Machine-learning estimates, not calculations

Calculations on tetragonal VNi₃(001) grown on hexagonal V₂AlC(0001) with ML-estimated r²SCAN+rVV10 yield a work of separation of 5.87 J/m².